crystal & space group & case & functional & result \\
\hline
Bi7 Cu3 Fe2 Ni1 & P-4m2 & - & ML-r²SCAN & largest on-site spin moment (sphere-integrated) 2.99 μB \\
Y2Ti5InGe & Cmc21 & - & ML-r²SCAN & imaginary part of the relative permittivity at 633 nm 19.6 \\
As2 Ba1 Mg1 O8 & C2/m & - & ML-r²SCAN+U & electron DOS mass m$_{de}$ 3.5 m₀ \\
Cd1 Nd2 Sn2 & P4/mbm & - & ML-r²SCAN & mean sound velocity v$_{m}$ 2.39 km s⁻¹ \\
Cs2AgNbO4 & P1 & - & ML-r²SCAN+rVV10 & predicted hydrostatic deformation potential of the gap (dE_g/dlnV) -1.26 eV \\
Li5GaF8 & P4332 & (100) surface & ML-r²SCAN & predicted surface band gap 7.15 eV \\
LuOAt & P4/nmm & - & ML-GW (G0W0 from r²SCAN) & predicted smallest direct band-gap energy E$_{g}$,dir 4.25 eV \\
Zr2Bi2N & P-3m1 & - & ML-r²SCAN & Im ε$_{inter}$ at ħω = 5 eV 8.31 \\